crystal & symmetry & theory & reflectance (dip in reflectance) [%] \\
\hline
tetragonal LaPt$_6$Te$_2$ & I4mm, tetragonal & ML-DFT (r2SCAN) & 48.0 \\
monoclinic Eu$_2$GeSbAs & P2$_1$/m, monoclinic & ML-r2SCAN+rVV10 & 33.4 \\
BaCuGa2 & R3m & ML-DFT (r2SCAN) & 36.3 \\
CaY2SiC & P4/mmm & ML-DFT (r2SCAN) & 38.7 \\
rhombohedral Lu$_8$C$_4$N & R$\bar{3}$m, rhombohedral & ML-DFT (r2SCAN) & 31.6 \\
Ba2Y3ScBi4Se2 & R-3m & ML-r2SCAN+rVV10 & 33.6 \\
monoclinic Ca$_3$Mg$_2$In$_4$Co$_2$ & C2/c, monoclinic & ML-DFT (r2SCAN) & 53.9 \\
tetragonal Sc$_3$TaRu$_4$ & I4/mmm, tetragonal & ML-DFT (r2SCAN) & 44.7 \\
In5Sc4Al4 & I4/m & ML-DFT (r2SCAN) & 55.1 \\
CaTh2Ge2 & R-3m & ML-DFT (r2SCAN) & 43.3 \\
monoclinic U$_4$Zr$_5$C$_9$ & C2/m, monoclinic & ML-DFT (r2SCAN) & 39.4 \\
cubic La$_8$BiSe$_7$ & Fm$\bar{3}$m, cubic & ML-r2SCAN+rVV10 & 13.6 \\
monoclinic Si$_6$Rh$_2$Cu & C2/m, monoclinic & ML-r2SCAN+rVV10 & 46.0 \\
VIrAl2 & P4/mmm & ML-DFT (r2SCAN) & 44.4 \\
cubic Ba$_6$Sn$_2$NBr & Fm$\bar{3}$m, cubic & ML-r2SCAN+rVV10 & 32.6 \\
TaTiCTe2 & P3m1 & ML-r2SCAN+rVV10 & 38.1 \\
rhombohedral LaRu$_2$P$_2$ & R3, rhombohedral & ML-DFT (r2SCAN) & 43.1 \\
hexagonal SiAuZn & P$\bar{6}$m2, hexagonal & ML-DFT (r2SCAN) & 48.6 \\
hexagonal BaSbGe & P$\bar{6}$m2, hexagonal & ML-DFT (r2SCAN) & 36.7 \\
hexagonal La$_3$NiAl$_3$Ag$_2$ & P$\bar{6}$2m, hexagonal & ML-DFT (r2SCAN) & 52.2 \\
La2Pt6ZnAs & C2/m & ML-DFT (r2SCAN) & 49.7 \\
hexagonal Sc$_5$TaMn$_4$Fe$_2$Cu$_4$ & P$\bar{6}$m2, hexagonal & ML-DFT (r2SCAN) & 48.2 \\
monoclinic Sr$_2$ScYSe$_4$ & P2/m, monoclinic & ML-r2SCAN+rVV10 & 6.5 \\
cubic Zr$_4$Pt$_2$N & Fd$\bar{3}$m, cubic & ML-DFT (r2SCAN) & 39.6 \\